ML-DFT-r2SCAN predicts that Ir2MoAl (P4/mmm) has an interband ε2 at 0.5 eV of 15.4. ML-DFT-r2SCAN predicts that Ga9Cu10Ni8Sn9 (P6_3/mmc) has an interband ε2 at 0.5 eV of 93. ML-DFT-r2SCAN predicts that Sc6MgRh5 (Immm) has an interband ε2 at 0.5 eV of 103. ML-DFT-r2SCAN gives Ca2ScAu4Ga3 (P-4m2) an interband ε2 at 0.5 eV of 86. ML-DFT-r2SCAN predicts that Sr2Pt4RuSn3 (P-4m2) has an interband ε2 at 0.5 eV of 68. ML-DFT-r2SCAN gives Y3S2 (R-3m) an interband ε2 at 0.5 eV of 46. ML-DFT-r2SCAN gives Sr2In6Ga2GeIr2 (Pccm) an interband ε2 at 0.5 eV of 34.3. ML-DFT-r2SCAN gives Mg2Rh3Zn4 (C2/m) an interband ε2 at 0.5 eV of 48. ML-DFT-r2SCAN predicts that Nd3Pt (Pm-3m) has an interband ε2 at 0.5 eV of 74. ML-DFT-r2SCAN predicts that Zr2S3 (P2_1/m) has an interband ε2 at 0.5 eV of 30.4. ML-DFT-r2SCAN gives Ba4CaAl2Ge3 (Pbcm) an interband ε2 at 0.5 eV of 11.2. ML-r2SCAN+rVV10 gives CoPdBi3 (P2_1/m) an interband ε2 at 0.5 eV of 71.